Read every value below as a machine-learned estimate of what the stated method would give, not as a calculation or measurement. Some random noise has been added.

In the case of the Li_i defect where TaSi2 meets SiGe(110) (remark: an idealized interface), the segregation energy (best interface site versus semiconductor bulk, negative values favour pile-up) from surrogate r2SCAN is -1.2 eV.
For substitutional Bi at the interface of Y2C on Si(001) (remark: an idealized interface), we find the surrogate r2SCAN segregation energy to be -1.4 eV.
System: a substitutional Ta atom and an extra Ru atom between lattice sites on neighbouring sites in silicon; functional: surrogate HSE06; defect-pair binding energy (all species neutral, positive for attraction): about 2.0 eV.
Within the surrogate HSE06 approximation, the pairwise binding energy for the Cr-on-In substitution in the first coordination shell of interstitial Sc in zinc-blende InP (remark: all defects neutral) takes the value 1.0 eV.
For the relaxed separation work for the Ag(001)/Ta-ended CuAl2-type Ta2B(001) junction incorporating B at 3.0 atoms per nm² (remark: not checked against measurements), the surrogate r2SCAN value is 2.9 J/m2.
Entry for Cu(111)/Ti-ended Ti5Si3(10-11) (Mn5Si3 structure) with 8.2 atoms/nm² of F between film and substrate (remark: not checked against measurements): surrogate r2SCAN relaxed work of separation = 0.68 J/m2.
Estimated trap binding energy (last interstitial only, all species neutral, positive if trapped) for the N interstitial trapped by the BiV cluster in Ge (surrogate HSE06): 2.59 eV.
The surrogate r2SCAN segregation energy per atom (most stable interface position minus a position inside the semiconductor) for interstitial H at the boundary between Si(111) and a film of NiGe (remark: an idealized interface) is -0.9 eV.
Surrogate HSE06 puts the pair binding energy (energy of the isolated neutral defects minus that of the neutral pair) for substitutional Ca on the Si site as a nearest neighbour of a substitutional vanadium atom in silicon at about 3.4 eV.
Based on surrogate HSE06, the attachment energy (one extra neutral interstitial joining a neutral cluster, positive if bound) for an interstitial Pt atom added to a dopant-vacancy complex of composition SbV in Ge (Fd-3m) is estimated at 3.7 eV.
The surrogate HSE06 result for the pair binding strength (energy by which the neutral pair lies below its separate neutral constituents) of the defect formed when an empty Se lattice site captures an extra Li atom between lattice sites in WSe2 (P63/mmc) is 1.2 eV.
